Properties predicted by machine learning (not first-principles results)

When Sc₂CoGa₂ (C2/m, #12) is calculated with ML-r²SCAN, the shear modulus is 44 GPa.
When the (102) surface of Ag₁₃Ga₂ (P1̄, #2) is calculated with ML-r2SCAN+rVV10, the work function is 4.5 eV.
We ran ML-r2SCAN+rVV10 on a P6₃/mmc C(0001)/Pnma NdRhO₃(100) junction (remark: this method failed a lab check) and found that its work of separation is 0.4 J/m².
When ZnMn₃Fe₈O₁₆ (R3m, #160) is calculated with ML-r2SCAN+U, the bulk modulus is 175 GPa.
We ran ML-r²SCAN on BaPtNpO₆ (P312, #149) and found that its hole mass is 7 m_e.
We ran ML-HSE06 with spin–orbit coupling on the interface of AlGaSb (Al fraction 0.375) with GaSb on InSb(001) (remark: this method failed a lab check) and found that its hole barrier from the first layer into the second is -0.2 eV.
When the interface of AlAsSb (Sb fraction 0.9375) with InSb on AlP₀.₁₂₅Sb₀.₈₇₅(001) is calculated with ML-HSE06 with spin–orbit coupling (remark: this method failed a lab check), the hole barrier from the first layer into the second is -0.8 eV.
We ran ML-r2SCAN+rVV10 with HSE06 band edges on the Pm3̄m SrZrO₃(100)/Pnma BaCl₂(001) interface and found that its valence offset (film less substrate) is 0.8 eV.
We ran ML-r²SCAN on Fr₃Na₃Al₂H₁₂ (C2/m, #12) and found that its estimated band gap is 3.4 eV.
We ran ML-r2SCAN with HSE06 band edges on a substitutional carbon impurity at the arsenic site in ZnSnAsP (I2₁2₁2₁, #24) (in the growth that favours it most) (remark: further charges may be stable) and found that its formation energy with Fermi level in mid gap is 2.3 eV.
We ran an ML model of a dielectric-dependent hybrid with spin–orbit coupling on the interface of β-(In₀.₁₂₅Ga₀.₈₇₅)₂O₃ with β-Al₁.₂₅In₀.₂₅Ga₀.₅O₃ on β-In₀.₂₅Ga₁.₇₅O₃(2̄01) (remark: this method failed a lab check) and found that its hole barrier from the first layer into the second is 0.2 eV.
When amorphous Ag₂₆Se₁₇Te₅₇ is calculated with ML-r2SCAN+rVV10 (remark: a learned potential made the glass), the density is 6.6 g/cm³.
We ran ML-r2SCAN+rVV10 with HSE06 band edges on the hydrogen interstitial in In₄AsP₃ (P4̄3m, #215) (in the growth that favours it most) (remark: further charges may be stable) and found that its formation energy with Fermi level in mid gap is 1.5 eV.
We ran ML-r²SCAN on the (010) surface of ThRu2Ga2 (Fddd) and found that its work function is 4.1 eV.
When BaIrZn₂Al (I4mm, #107) is calculated with ML-r²SCAN, the bulk modulus is 65 GPa.
We ran ML-r2SCAN+rVV10 on Bi₂SiSe₅ (Cmc2₁, #36) and found that its bulk modulus is 29 GPa.
We ran ML-r2SCAN+rVV10 on a P6₃/mmc BN(0001)/C2/m NbSb₂(101̄) junction (remark: this method failed a lab check) and found that its work of separation is 0.3 J/m².
We ran ML-r²SCAN on crystalline MoRu/amorphous Al₂O₃, interfacial oxygen 7 nm⁻² (remark: a learned potential made the glass; this method failed a lab check) and found that its effective work function is 5.3 eV.
When a film of Y₂In on AlGaN₂(101̄0) is calculated with ML-r²SCAN, the interface energy is -0.8 J/m².
When Ti₃ON₃ (I4̄3m, #217) is calculated with ML-r²SCAN, the shear modulus is 124 GPa.
We ran ML-r²SCAN on the (112̄3) surface of neodymium(III) oxide (R3̄c, #167) (remark: 4f levels left out) and found that its ionization energy is 4.4 eV.
When PdAgF₆ (P1̄, #2) (at 300 K) is calculated with ML-r2SCAN+U, the isotopically pure lattice thermal conductivity is 2.7 W/(m K).
We ran ML-r²SCAN on the (001) surface of UGeTe (P4/nmm, #129) and found that its work function is 4.8 eV.
We ran an ML model of a dielectric-dependent hybrid with spin–orbit coupling on BaTi0.5Ge0.5O3/NaNb0.75Sb0.25O3 on Ba0.5Sr0.5TiO3(001) (remark: this method failed a lab check) and found that its electron barrier from the first layer into the second is -1.0 eV.